A fitted model's guesses:

(110) Sc3TeIrCl11 surface [No. 9]
functional: ML-r²SCAN+rVV10
ionization energy: 6.70 eV

Cu2ZnSiTe4 [No. 121], point defect Mg(Cu)
functional: ML-r²SCAN+rVV10 with HSE06 band edges
remark: further charges may be stable
transition level ε(1+/0) measured from the VBM: 1.03 eV

Mg7Sc6Se16 [Cccm], (010) surface
functional: ML-r²SCAN+rVV10
ionization energy: 5.84 eV

Ca4ZnCdBr6Cl6 [No. 162]
functional: ML-r²SCAN+rVV10
hole effective mass: 3.4 m₀